Rough figures, taken from calculations and perturbed at random

monoclinic HfO<sub>2</sub>, aluminum dopant on a hafnium site adjacent to a lanthanum dopant on a hafnium site by approximate HSE06 (remark: the host may rearrange around Al_Hf–La_Hf(+1); a lower state of Al_Hf–La_Hf(+1) may be missing; the host may rearrange around Al_Hf(+1)) → pairing energy (energy cost of separating the pair) for (Al<sub>Hf</sub>–La<sub>Hf</sub>)<sup>+</sup> formed from Al<sub>Hf</sub><sup>+</sup> + La<sub>Hf</sub><sup>0</sup> 2.27 eV
MgO [Fm-3m], gallium dopant on a magnesium site adjacent to a magnesium vacancy by approximate HSE06 → pairing energy (energy cost of separating the pair) for (Ga<sub>Mg</sub>–V<sub>Mg</sub>)<sup>-</sup> formed from Ga<sub>Mg</sub><sup>+</sup> + V<sub>Mg</sub><sup>2-</sup> 0.92 eV